Estimates for ideal, clean interfaces

{"formula": "ZnSnP2(110)/BaMgF4(010) interface", "xc": "surrogate r2SCAN+rVV10", "work per unit area to separate the interface into two free surfaces [J m⁻²]": 0.63}
{"formula": "W2C(010)/Ti6O(10-10) interface", "xc": "surrogate r2SCAN+rVV10", "work per unit area to separate the interface into two free surfaces [J m⁻²]": 6.86}
{"formula": "Fm-3m Cu(111) on P212121 KAs(010)", "xc": "surrogate r2SCAN+rVV10", "remark": "this method failed a lab check: work of separation", "work per unit area to separate the interface into two free surfaces [J m⁻²]": 0.73}
{"formula": "Bi(01-15)/BaZnOS(001) interface", "xc": "surrogate r2SCAN+rVV10", "remark": "this method failed a lab check: work of separation", "work per unit area to separate the interface into two free surfaces [J m⁻²]": 0.37}
{"formula": "Fd-3m LaMg2(111) on I41/amd CaCrO4(110)", "xc": "surrogate r2SCAN+rVV10", "remark": "this method failed a lab check: work of separation", "work per unit area to separate the interface into two free surfaces [J m⁻²]": 3.26}
{"formula": "P6/mmm HfB2(10-11) on Pbca ZnAs(001)", "xc": "surrogate r2SCAN+rVV10", "remark": "this method failed a lab check: work of separation", "work per unit area to separate the interface into two free surfaces [J m⁻²]": 1.83}
{"formula": "TaGe2(10-10)/V3Ge(110) interface", "xc": "surrogate r2SCAN+rVV10", "work per unit area to separate the interface into two free surfaces [J m⁻²]": 5.01}
{"formula": "ZrPtGe(100)/LaCuO3(01-12) interface", "xc": "surrogate r2SCAN+rVV10", "work per unit area to separate the interface into two free surfaces [J m⁻²]": 7.79}
{"formula": "Fd-3m LaMg2(110) on Fd-3m LaNi2(100)", "xc": "surrogate r2SCAN+rVV10", "work per unit area to separate the interface into two free surfaces [J m⁻²]": 2.4}
{"formula": "Ni3C(10-14)/Rh(111) interface", "xc": "surrogate r2SCAN+rVV10", "work per unit area to separate the interface into two free surfaces [J m⁻²]": 4.18}
{"formula": "Ti4O5(100)/CdAs2(100) interface", "xc": "surrogate r2SCAN+rVV10", "remark": "this method failed a lab check: work of separation", "work per unit area to separate the interface into two free surfaces [J m⁻²]": 1.44}
{"formula": "Cu3Au(110)/FePt(101) interface", "xc": "surrogate r2SCAN+rVV10", "work per unit area to separate the interface into two free surfaces [J m⁻²]": 2.89}
{"formula": "SrY2O4(100)/Er2O2Se(0001) interface", "xc": "surrogate r2SCAN+rVV10", "work per unit area to separate the interface into two free surfaces [J m⁻²]": 0.82}
{"formula": "Sr2Si(100)/Rb2PtC2(11-20) interface", "xc": "surrogate r2SCAN+rVV10", "work per unit area to separate the interface into two free surfaces [J m⁻²]": 0.74}
{"formula": "Ir2P(110)/Ag2ZnSnS4(001) interface", "xc": "surrogate r2SCAN+rVV10", "remark": "this method failed a lab check: work of separation", "work per unit area to separate the interface into two free surfaces [J m⁻²]": 1.6}
{"formula": "Mg(0001)/NdCd(100) interface", "xc": "surrogate r2SCAN+rVV10", "work per unit area to separate the interface into two free surfaces [J m⁻²]": 1.52}
{"formula": "W2C(101)/Nb5B6(010) interface", "xc": "surrogate r2SCAN+rVV10", "work per unit area to separate the interface into two free surfaces [J m⁻²]": 4.59}
{"formula": "Pt5Se4(001)/RuAl(110) interface", "xc": "surrogate r2SCAN+rVV10", "work per unit area to separate the interface into two free surfaces [J m⁻²]": 2.26}
{"formula": "SiO2(100) [I-42d]/KI(100) interface", "xc": "surrogate r2SCAN+rVV10", "work per unit area to separate the interface into two free surfaces [J m⁻²]": 0.75}
{"formula": "PtSe2(0001)/RbBr(100) interface", "xc": "surrogate r2SCAN+rVV10", "remark": "this method failed a lab check: work of separation", "work per unit area to separate the interface into two free surfaces [J m⁻²]": 0.25}